Estimated by a model fitted to DFT

| compound | space group | case | theory | remark | result |
|---|---|---|---|---|---|
| wurtzite ZnO | P63mc | B on Zn's site next to interstitial Zn | estimated HSE | - | E_bind (energy released on pairing) for Fermi energy at the conduction band edge 0.89 eV |
| bulk 2H-WSe2 | P63/mmc | Sn interstitial migration, charge state 0 | ML-r²SCAN | - | migration barrier 1.14 eV |
| Ge-I | - | Pt_{Ge}-Co_{i} | surrogate HSE | shallow levels aren't counted | acceptor level (0/1-) above E_v 0.51 eV |
| c-Si | - | N_{Si}-Cr_{i} | surrogate HSE | - | E_bind (energy released on pairing) for (N_{Si}-Cr_{i})^• formed from N_{Si}^× + Cr_{i}^• 1.19 eV |
| wurtzite GaN | P63mc | K on Ga's site next to P on N's site | estimated HSE | - | E_bind (energy released on pairing) for (K_{Ga}-P_{N})′ formed from K_{Ga}′ + P_{N}^× 0.36 eV |
| monoclinic Ga2O3 | - | Cu_{i}-N_{i} | surrogate HSE | - | E_bind (energy released on pairing) for (Cu_{i}-N_{i})^•• formed from Cu_{i}^• + N_{i}^• 0.11 eV |
| monoclinic HfO2 | - | C_{Hf}-F_{O} | ML-estimated HSE | shallow levels aren't counted | transition level (3-/5-) above E_v 5.27 eV |
| rock-salt MgO | - | Al_{Mg}-Ti_{Mg} | estimated HSE | - | E_bind (energy released on pairing) for Fermi energy at the valence band edge -0.72 eV |